At the ML-r2SCAN level, a neutral iron vacancy (V_Fe) in Fe6 Ir12 Sn1 (Im-3) (under iron-rich conditions) shows a defect formation enthalpy ΔH_f of 1.70 eV.